# Estimates from a network trained on simulations for materials that may not exist

ML-r²SCAN+rVV10 gives Li$_3$YB$_2$N$_4$ (01$\bar{1}$1) [No. 164] a surface energy of 0.95 J/m².
ML-DFT-r2SCAN predicts that La$_3$Cr$_2$P$_6$ [No. 12] has a modulus of rigidity of 44.2 GPa.
ML-DFT-r2SCAN predicts that Zr$_{0.66}$Nb$_{0.34}$O$_{2.17}$ glass (remark: a learned potential made the glass) has a DC dielectric constant of 23.9.
ML-DFT-r2SCAN predicts that Y$_6$Ga$_6$Cu$_2$Si$_2$Ni$_3$ [No. 59] has a ħω_p of 2.78 eV.
ML-r²SCAN+rVV10 predicts that Si$_{0.57}$La$_{0.25}$B$_{0.18}$O$_{1.78}$ glass (remark: a learned potential made the glass) has a density (d) of 3.47 g/cm3.
ML-r²SCAN+D3 gives amorphous Sb23As13Ge10S33Te21 (remark: a learned potential made the glass) a per-atom formation energy of -0.08 eV/atom.
ML-DFT-r2SCAN gives amorphous SiO2/HfO2 with an oxide layer of 75% Tb and 25% Ga (remark: a learned potential made the glass; this method failed a lab check; the HfO2 is largely crystalline) a V$_{th}$ shift of -0.321 V.
an ML model of a learned potential gives Sb$_{0.41}$Ga$_{0.3}$Sr$_{0.18}$Te$_{0.11}$ glass a mass per unit volume of 5.28 g/cm3.
ML-DFT-HSE06 predicts that Na$_3$Zn$_3$SbTe$_3$P$_2$Se$_6$ [No. 14] has a predicted E$_{gap}$ of 1.94 eV.
ML-r²SCAN+rVV10 with HSE06 band edges predicts that Au(110) (Fm$\bar{3}$m) on top of LaYO$_3$(100) (Pnma) (remark: this method failed a lab check) has an n-type barrier height of 3.90 eV.
ML-r²SCAN+rVV10 with HSE06 band edges gives Y$_2$C(0001) (R$\bar{3}$m) on top of CaS(100) (Fm$\bar{3}$m) (remark: this method failed a lab check) an n-type barrier height of 0.14 eV.
ML-DFT-r2SCAN predicts that NbB on AlP(110) has an interfacial energy of 1.65 J/m².
ML-r²SCAN with HSE06 band edges predicts that a film of PtIn$_2$ on ZnO(0001) (remark: this method failed a lab check) has an n-type barrier height of -0.26 eV.
ML-RPBE predicts that C$_{16}$H$_{16}$O$_4$S (010) [No. 2] has a ΔE_C (RPBE) of 4.61 eV.
ML-DFT-r2SCAN gives Yb on ZnO(10-10) an interfacial energy of -6.72 J/m².
ML-r²SCAN+rVV10 predicts that the (Ag_In + In_Ag) defect complex in AgInTe$_2$ [No. 122] (charge: 0) has a defect formation energy E$_{form}$ of a closely spaced antisite pair of 0.85 eV.
ML-r²SCAN+rVV10 predicts that In$_{0.49}$Sn$_{0.29}$Zn$_{0.16}$Ga$_{0.06}$O$_{1.57}$ glass (remark: a learned potential made the glass) has an energy of formation ΔE$_f$ of -1.76 eV/atom.
ML-DFT-r2SCAN gives Ta$_4$NbW$_2$ [No. 216] a ħω_p of 5.77 eV.
ML-r²SCAN+D3 gives Sb$_{0.31}$As$_{0.2}$Se$_{0.18}$Te$_{0.17}$Si$_{0.14}$ glass (remark: a learned potential made the glass) a per-atom formation energy of -0.01 eV/atom.
ML-r²SCAN with HSE06 band edges gives PdCoO2 on diamond(111) (remark: this method failed a lab check) an n-type barrier height of 3.70 eV.
ML-r²SCAN+rVV10 with HSE06 band edges gives Fe(110) bonded to scheelite-structured BaWO$_4$(001) an n-type barrier height of 1.76 eV.
ML-r²SCAN+rVV10 with HSE06 band edges predicts that the Fe(110)–1L-MoS$_2$ interface (remark: this method failed a lab check) has an n-type barrier height of 0.76 eV.
ML-DFT-r2SCAN gives CaMn$_4$Ag (001) [No. 6] a surface energy of 1.08 J/m².
ML-DFT-HSE06 predicts that Al$_{0.42}$Ta$_{0.42}$Si$_{0.16}$O$_2$ glass (remark: a learned potential made the glass) has a predicted band gap (tail states included) of 4.89 eV.
ML-DFT-HSE06 gives Zr substituting for Y in Cs$_3$Y(PO$_4$)$_2$ [No. 4] (remark: further charges may be stable) a (+/0) CTL above the VBM of 5.26 eV.
ML-r²SCAN+rVV10 predicts that amorphous As39In8Se53 (remark: a learned potential made the glass) has an elastic modulus of 19.1 GPa.
ML-DFT-r2SCAN gives Se$_{0.9}$Si$_{0.07}$Ge$_{0.03}$ glass (remark: a learned potential made the glass) a DC dielectric constant of 7.5.
ML-DFT-r2SCAN gives Ca$_2$ScAg$_3$Pd$_3$ [No. 74] a ħω_p of 4.08 eV.
ML-DFT-r2SCAN gives LiMn$_4$Ge$_3$Te$_8$ [No. 99] an E$_f$ of -0.37 eV/atom.
ML-r²SCAN+rVV10 gives MgGa$_2$SiN$_4$ [No. 62] a direction-averaged phonon thermal conductivity of the isotopically pure crystal at 300 K from the Boltzmann transport equation with r2SCAN of 62 W m-1 K-1.
ML-DFT-r2SCAN gives a-SiO$_2$/(C,Dy)O$_x$/a-HfO$_2$ (C:Dy = 75:25 in the interlayer) (remark: a learned potential made the glass; this method failed a lab check; the HfO2 is largely crystalline) a V$_{th}$ shift of -0.499 V.
ML-r²SCAN+rVV10 gives Mg2Y3O2C2H [I4/mmm] a predicted E$_{gap}$ of 0.20 eV.